Rough figures, taken from calculations and perturbed at random.

The entry for Be substituting for Ga or In at the In0.25Ga0.75N/GaN(0001) interface (2.85×10¹⁴ per cm²) records the approximate HSE06 partition energy in In0.25Ga0.75N relative to GaN as -0.41 eV.
As for the vacancy–F complex (V_Ge–F_i) in zinc-blende Si0.5Ge0.5 (F-43m, an ordered alloy) (remark: v_Ge–F_i(+1) can rearrange into a lower defect; v_Ge–F_i can rearrange into a lower defect; v_Ge(0) can rearrange into a lower defect; F_i(+1) can rearrange into a lower defect; F_i can rearrange into a lower defect), the binding energy (Fermi level at the valence band maximum, positive if bound) with approximate HSE06 comes out at 2.35 eV.
Within the approximate r²SCAN+rVV10 with HSE06 band edges approximation, the conduction band step from the bottom layer to the top layer for a vertical AlOCl/ZrS3 heterostructure of monolayers takes the value about 3.24 eV.
Result for the Li–Sc complex (LiAl–ScAl) in aluminum nitride AlN, approximate HSE06 level, (0/1-) charge transition level below the CBM: 3.99 eV.
